Machine-learning estimates, not calculations

When a C$_{\mathrm{i}}$-Al$_{\mathrm{In}}$ pair in bixbyite indium(III) oxide (space group Ia-3) is calculated with surrogate DFT-HSE06, the binding energy (positive if they attract) (Fermi level at mid-gap) is 1.12 eV. We ran ML-estimated DFT-HSE06 on a Mg$_{\mathrm{Ge}}$-In$_{\mathrm{Ge}}$ pair in germanium (Ge) and found that its binding energy (positive if they attract) (between neutral defects) is 0.11 eV. We ran ML-predicted DFT-HSE06 on a Zn$_{\mathrm{Al}}$-Si$_{\mathrm{Al}}$ pair in aluminum nitride (AlN) and found that its binding energy (positive if they attract) (between neutral defects) is 5.34 eV. When a Mg$_{\mathrm{Ti}}$-C$_{\mathrm{O}}$ pair in tetragonal STO is calculated with ML-estimated DFT-HSE06, the binding energy (positive if they attract) (C_O(-2) + Mg_Ti(-2) → C_O–Mg_Ti(-4)) is -0.64 eV. We ran ML-estimated DFT-HSE06 on interstitial Cr next to interstitial Li in ceria (CeO2) (space group Fm-3m) and found that its binding energy (positive if they attract) (Cr_i(+1) + Li_i(+1) → Cr_i–Li_i(+2)) is 0.15 eV. We ran ML-predicted DFT-HSE06 on a Nb$_{\mathrm{Hf}}$-Be$_{\mathrm{Hf}}$ pair in monoclinic hafnia and found that its binding energy (positive if they attract) (Be_Hf(-2) + Nb_Hf(0) → Be_Hf–Nb_Hf(-2)) is 0.22 eV. We ran ML-predicted DFT-HSE06 on a Ni$_{\mathrm{i}}$-N$_{\mathrm{O}}$ pair in copper(I) oxide (Cu$_{2}$O) (space group Pn-3m) and found that its binding energy (positive if they attract) (N_O(-1) + Ni_i(+1) → N_O–Ni_i(0)) is 0.99 eV. When a Li$_{\mathrm{i}}$-Al$_{\mathrm{Ga}}$ pair in gallium(III) arsenide (GaAs) is calculated with ML-predicted DFT-HSE06, the binding energy (positive if they attract) (between neutral defects) is -0.06 eV. We ran estimated DFT-HSE06 on a vanadium atom occupying a C lattice site paired with a Sb atom occupying a C lattice site in 4H-silicon carbide and found that its binding energy (positive if they attract) (Sb_C(+1) + vanadium_C(0) → Sb_C–vanadium_C(+1)) is 0.26 eV. When a Li$_{\mathrm{i}}$-P$_{\mathrm{Ga}}$ pair in IGZO (InGaZnO$_{4}$) (space group P2/m) (compositionally ordered alloy) is calculated with ML-DFT-HSE06, the binding energy (positive if they attract) (P_Ga(0) + Li_i(+1) → P_Ga–Li_i(+1)) is 0.29 eV. We ran ML-predicted DFT-HSE06 on Ta on Hf's site next to a vacancy of Hf in HfSiO4 (space group I41/amd) and found that its binding energy (positive if they attract) (Ta_Hf(+1) + v_Hf(-2) → Ta_Hf–v_Hf(-1)) is 0.86 eV. When a N$_{\mathrm{i}}$-Li$_{\mathrm{i}}$ pair in silicon (Si) is calculated with surrogate DFT-HSE06, the binding energy (positive if they attract) (between neutral defects) is 1.66 eV. When a Vac$_{\mathrm{N}}$-Hf$_{\mathrm{Ga}}$ pair in gallium(III) nitride (GaN) is calculated with ML-estimated DFT-HSE06, the binding energy (positive if they attract) (Hf_Ga(+1) + v_N(+1) → Hf_Ga–v_N(+2)) is -0.57 eV. We ran estimated DFT-HSE06 on an Y$_{\mathrm{Zr}}$-Ba$_{\mathrm{Zr}}$ pair in m-zirconium dioxide and found that its binding energy (positive if they attract) (Ba_Zr(+1) + Y_Zr(-1) → Ba_Zr–Y_Zr(0)) is 0.44 eV. When Hf on Al's site next to Sn on Al's site in alpha-Al2O3 (space group R-3c) is calculated with estimated DFT-HSE06, the binding energy (positive if they attract) (between neutral defects) is 2.62 eV. We ran ML-DFT-HSE06 on a Li$_{\mathrm{i}}$-C$_{\mathrm{O}}$ pair in α-quartz silicon dioxide and found that its binding energy (positive if they attract) (C_O(0) + Li_i(+1) → C_O–Li_i(+1)) is -0.04 eV. When a Na$_{\mathrm{Ga}}$-Cl$_{\mathrm{O}}$ pair in beta-gallium(III) oxide is calculated with ML-predicted DFT-HSE06, the binding energy (positive if they attract) (Cl_O(+1) + Na_Ga(0) → Cl_O–Na_Ga(+1)) is 0.82 eV. When a Vac$_{\mathrm{Mg}}$-Te$_{\mathrm{O}}$ pair in magnesia (MgO) is calculated with surrogate DFT-HSE06, the binding energy (positive if they attract) (Te_O(+2) + v_Mg(-2) → Te_O–v_Mg(0)) is 4.2 eV. When In on Cd's site next to interstitial K in zinc-blende CdTe (space group F-43m) is calculated with ML-DFT-HSE06, the binding energy (positive if they attract) (between neutral defects) is -0.27 eV. We ran ML-estimated DFT-HSE06 on Lu on Ga's site next to N on P's site in zinc-blende GaP (space group F-43m) and found that its binding energy (positive if they attract) (between neutral defects) is 0.54 eV. When a N$_{\mathrm{F}}$-Mo$_{\mathrm{Ca}}$ pair in calcium fluoride (CaF$_{2}$) (space group Fm-3m) is calculated with surrogate DFT-HSE06, the binding energy (positive if they attract) (Mo_Ca(+2) + N_F(+2) → Mo_Ca–N_F(+4)) is -0.92 eV. When Re on Sc's site next to interstitial Cu in cubic Sc2O3 (space group Ia-3) is calculated with surrogate DFT-HSE06, the binding energy (positive if they attract) (Re_Sc(+2) + Cu_i(+2) → Re_Sc–Cu_i(+4)) is -0.76 eV. When a C$_{\mathrm{i}}$-Mg$_{\mathrm{Si}}$ pair in β-silicon nitride (space group P6$_{3}$/m) is calculated with ML-predicted DFT-HSE06, the binding energy (positive if they attract) (Fermi level at the conduction band's bottom) is -1.55 eV. When a Ge$_{\mathrm{C}}$-Cu$_{\mathrm{C}}$ pair in diamond (carbon) is calculated with ML-predicted DFT-HSE06, the binding energy (positive if they attract) (between neutral defects) is 1.36 eV. When Mn on Hf's site next to Ta on Hf's site in HfZrO4 (space group Pc) (an ordered alloy) is calculated with ML-estimated DFT-HSE06, the binding energy (positive if they attract) (Mn_Hf(-2) + Ta_Hf(+1) → Mn_Hf–Ta_Hf(-1)) is 0.5 eV. We ran surrogate DFT-HSE06 on a Vac$_{\mathrm{In}}$-Hf$_{\mathrm{In}}$ pair in indium(III) phosphide (InP) and found that its binding energy (positive if they attract) (Hf_In(+1) + v_In(-3) → Hf_In–v_In(-2)) is 1.01 eV. We ran ML-estimated DFT-HSE06 on a Vac$_{\mathrm{Zn}}$-Hf$_{\mathrm{Zn}}$ pair in zinc(II) oxide (ZnO) and found that its binding energy (positive if they attract) (Hf_Zn(+2) + v_Zn(-1) → Hf_Zn–v_Zn(+1)) is 1.54 eV. When a vacancy of N next to interstitial vanadium (V, which isn't a vacancy) in h-BN (space group P63/mmc) is calculated with surrogate DFT-HSE06, the binding energy (positive if they attract) (Fermi level at the conduction band's bottom) is 3.08 eV. We ran estimated DFT-HSE06 on a H$_{\mathrm{i}}$-Sr$_{\mathrm{Mo}}$ pair in 2H-molybdenum disulphide and found that its binding energy (positive if they attract) (Sr_Mo(-2) + H_i(+1) → Sr_Mo–H_i(-1)) is 1.39 eV. We ran surrogate DFT-HSE06 on a Cl$_{\mathrm{i}}$-Sc$_{\mathrm{W}}$ pair in 2H-tungsten diselenide (space group P6$_{3}$/mmc) and found that its binding energy (positive if they attract) (Fermi level at mid-gap) is 1.48 eV.